Throughout this document, values are a machine-learned model's estimates of what the named functional would produce, not calculations or measurements. Some random noise has been added.

At the ML-predicted r2SCAN level, the bulk-to-interface transfer energy (dopant energy at the best interface site minus that in the semiconductor) for the W interstitial at the VNi2Ga/SiGe(110) interface (remark: an idealized interface) is -2.2 eV.
In ML-predicted r2SCAN, the segregation energy (final minus initial energy as the dopant leaves the semiconductor interior for the best interface site) associated with the NiP/Si(110) heterointerface hosting one Sb atom in place of a host Si atom (remark: an idealized interface) is -0.7 eV.
For a single Ni interstitial where Ru meets Si(111) (remark: an idealized interface), the energy of segregation (dopant at the optimal interface site minus dopant in the semiconductor) expected from ML-predicted r2SCAN is -1.73 eV.
For reference, the ML-predicted r2SCAN interfacial dopant segregation energy for Se on the Si sublattice at the interface that Si(001) forms with ScGe (remark: an idealized interface) is -3.7 eV.
